These calculated values have been blurred a little, so none is exact

monoclinic HfO2 [P21/c], In_Hf-V_O pair by approximate HSE06 => E(+1/-1) − E_VBM 3.45 eV
Hf0.5Zr0.5O2 in hafnia's polar orthorhombic form, with Hf and Zr in alternate (001) planes, complex of the Mg-on-Hf substitution and a vacant O site at nearest-neighbour separation by approximate HSE06 => -2/-4 thermodynamic level (from VBM) 5.36 eV
α-Al2O3 [R-3c], complex of substitutional calcium on the aluminum sublattice and a nitrogen atom occupying an oxygen site by approximate HSE06 => pair binding energy at total charge -2 -1.18 eV
bixbyite Sc2O3, H interstitial as a nearest neighbour of substitutional Al on the Sc site by approximate HSE06 (remark: Al_Sc–H_i(-1) is lower with its parts further apart) => complex binding energy, Al_Sc(0) + H_i(-1) → Al_Sc–H_i(-1) -0.1 eV
silicon, Al_Si-Bi_Si pair by approximate HSE06 => fixed-charge binding energy (q = 0) 0.49 eV
InGaZnO4 [P2/m], Sn on the Ga sublattice in the first coordination shell of the Li-on-Zn substitution, an ordered alloy by approximate HSE06 => charge-conserving binding energy for Li_Zn(+1) + Sn_Ga(+1) → Li_Zn–Sn_Ga(+2) 0.01 eV
wurtzite AlN, nearest-neighbour configuration of the Al vacancy and C occupying one N site by approximate HSE06 (remark: C_N–v_Al(+3) can rearrange into a lower defect; C_N–v_Al(+3) may not be converged; C_N–v_Al(+2) can rearrange into a lower defect; C_N–v_Al(+2) may not be converged; C_N–v_Al can rearrange into a lower defect) => distance of the +3/+2 level below the conduction band 4.87 eV
hexagonal GaN, S occupying one N site as a nearest neighbour of one Si atom in place of a host Ga atom by approximate HSE06 => pair binding energy for a Fermi level at the conduction band's bottom -0.16 eV
hexagonal BN, 1NN complex of C occupying one B site with the N_B substitutional defect by approximate HSE06 => charge-neutral pair binding energy 0.69 eV
4H-SiC, Mg on Si's site next to Sc on Si's site by approximate HSE06 => position of the +1/0 level above the VBM 0.04 eV
MgO [Fm-3m], interstitial C diffusion, rock-salt, charge 0, unpaired electrons: 2 by approximate HSE06 => long-range migration barrier (in all three dimensions) 2.89 eV
zinc-blende CdTe, complex of P at a Te site and a missing Cd atom by approximate HSE06 (remark: the host may rearrange around P_Te–v_Cd(+1); the host may rearrange around P_Te–v_Cd(-1); P_Te–v_Cd can rearrange into a lower defect) => transition level above valence band (+1/-1) 0.6 eV
La2O3 [P-3m1], interstitial Zn diffusion, hexagonal, charge +2 by approximate r2SCAN (remark: The lowest form's or the saddle's largest moves, in the smaller cell and then in HSE06, add up to over 0.8 Å, so HSE06's value is less sure) => migration energy (within the (0 0 1) plane) 0.89 eV
tetragonal GeO2, Sb-on-Ge substitution directly beside Al occupying one Ge site by approximate HSE06 => binding energy (positive if they attract) (Fermi level at the valence band's top) 0.04 eV
bixbyite Y2O3, complex of substitutional Al on the Y sublattice and a Zr_Y substitution by approximate HSE06 => energy of the +2/+1 transition above the valence band top 0.55 eV
α-quartz SiO2 [P3221], boron at a silicon site next to tin replacing a silicon atom by approximate HSE06 (remark: the host may rearrange around B_Si–Sn_Si(+1)) => +1/0 level, VBM-referenced 0.3 eV
wurtzite ZnO [P63mc], nearest-neighbor pair of a missing O atom and Al substituting for Zn by approximate HSE06 => binding energy for E_F pinned at the conduction band's bottom -1.49 eV
cubic In2O3, Mo on In's site next to Sn on In's site by approximate HSE06 => binding energy with pair and constituents neutral -0.42 eV
fluorite CaF2, interstitial H beside a missing Ca atom by approximate HSE06 => 0/-1 thermodynamic level (from VBM) 1.33 eV
C [Fd-3m], Au in interstitial configuration in the -1 charge state, diamond-cubic by approximate r2SCAN => hopping barrier for long-range diffusion (in all three dimensions) 7.24 eV
monoclinic Ga2O3, complex of substitutional fluorine on the oxygen sublattice and lithium substituting for gallium by approximate HSE06 => +2/+1 level relative to the VBM 0.39 eV
rutile SnO2, vacancy-assisted In on Sn sites (with V_Sn) carrying total charge -5 by approximate r2SCAN (remark: r2SCAN's barrier changed by -0.46 eV from the smaller supercell to the larger, so it may not be converged in the cell's size; The guest and the vacancy have formal charges of one sign, so they may repel, and be kept together only by the definition) => migration barrier (in all three dimensions) 2.47 eV
zinc-blende GaP [F-43m], one H atom in an interstitial position paired with the P vacancy at nearest-neighbour distance by approximate HSE06 (remark: v_P–H_i can rearrange into a lower defect; v_P can rearrange into a lower defect) => fixed-charge binding energy (q = -1) 2.2 eV
Si3N4 [P63/m], Fe atom at an interstitial site with charge 0, β-phase, unpaired electrons: 2 by approximate r2SCAN => kinetic barrier to long-range diffusion (along [0 0 1]) 0.65 eV
zinc-blende ZnSe, Zn vacancy by approximate HSE06 => ε(-1/-2) − E_V 0.34 eV